Estimated by a model fitted to DFT

film of AlTi$_{4}$N$_{3}$ (0001) on Ga$_{4}$GeO$_{8}$ (001) | ML-r2SCAN+rVV10 (remark: this method failed a lab check: work of separation) | work of interfacial separation: 4.17 J/m^2
film of copper (100) on trivanadium silicide (100) | ML-r2SCAN+rVV10 | work of interfacial separation: 3.55 J/m^2
interface between yttrium (0001) and orthorhombic perovskite-structured sodium tantalate (001) | ML-r2SCAN+rVV10 (remark: this method failed a lab check: a work of adhesion's change between two substrates) | work of separation (WoS): 1.92 J/m^2
film of molybdenum (110) on magnesium metavanadate (10$\bar{1}$) | ML-r2SCAN+rVV10 (remark: this method failed a lab check: work of separation) | work of interfacial separation: 2.51 J/m^2